Estimated by a model fitted to DFT

| Compound | Functional | Work of separation (WoS) [J m-2] |
|---|---|---|
| cubic YMg(100) on cubic ZrB12(100) | ML-r²SCAN+rVV10 | 3.9 |